A fitted model's guesses for real and hypothetical materials (not simulated directly):

a-Ge–Si–Te–Se (18 at.% Ge, 28 at.% Si, 49 at.% Te and 5 at.% Se) by ML-r2SCAN+rVV10 (remark: a learned potential made the glass) -> density 4.52 g/cm³